Machine-learning estimates, not calculations

{"formula": "Os(0001) grown on SrSn(001)", "xc": "ML-r2SCAN+rVV10", "work of separation [J/m²]": 2.33}
{"formula": "Hf3AlN(010) grown on SiGe(110)", "xc": "ML-r2SCAN+rVV10", "remark": "this method failed a lab check: work of separation", "work of separation [J/m²]": 3.71}
{"formula": "ThN(100) grown on Zr3Si(100)", "xc": "ML-r2SCAN+rVV10", "work of separation [J/m²]": 2.39}
{"formula": "VB(111) grown on CrB(010)", "xc": "ML-r2SCAN+rVV10", "work of separation [J/m²]": 5.38}
{"formula": "TmIn3(110) grown on cubic GaN(110)", "xc": "ML-r2SCAN+rVV10", "remark": "this method failed a lab check: work of separation", "work of separation [J/m²]": 2.14}
{"formula": "RuO2(101) (rutile type)/Pb(001) interface", "xc": "ML-r2SCAN+rVV10", "remark": "this method has passed no lab check, and failed one on pairs that react", "work of separation [J/m²]": 1.24}
{"formula": "Ti(0001) grown on ZrSiSe(001)", "xc": "ML-r2SCAN+rVV10", "work of separation [J/m²]": 2.61}
{"formula": "I4/mcm Ta2B(101) on P-3m1 Sb2Te(0001)", "xc": "ML-r2SCAN+rVV10", "work of separation [J/m²]": 2.42}
{"formula": "P42/mnm CrO2(100) on P-62m CaAgAs(10-10)", "xc": "ML-r2SCAN+rVV10", "remark": "this method failed a lab check: work of separation", "work of separation [J/m²]": 1.71}
{"formula": "Lu(0001) grown on LaPd3(100)", "xc": "ML-r2SCAN+rVV10", "work of separation [J/m²]": 4.34}
{"formula": "LuN(100) grown on Si3Ge(110) [diamond structure (100)]", "xc": "ML-r2SCAN+rVV10", "work of separation [J/m²]": 1.57}
{"formula": "Ni3Se2(10-11) grown on Si(110)", "xc": "ML-r2SCAN+rVV10", "remark": "this method failed a lab check: work of separation", "work of separation [J/m²]": 1.54}
{"formula": "CuAu(101) on LiGaO2(100) (β-NaFeO2 structure)", "xc": "ML-r2SCAN+rVV10", "remark": "this method failed a lab check: a work of adhesion's change between two substrates", "work of separation [J/m²]": 1.44}
{"formula": "I-42d AgInSe2(110) on F-43m AlSb(110)", "xc": "ML-r2SCAN+rVV10", "work of separation [J/m²]": 1.26}
{"formula": "P63/mmc Ti2GaN(0001) on I4/mcm Hf2Ge(211)", "xc": "ML-r2SCAN+rVV10", "work of separation [J/m²]": 4.06}
{"formula": "Nb2GaC(0001) grown on PdAs2(111)", "xc": "ML-r2SCAN+rVV10", "work of separation [J/m²]": 3.85}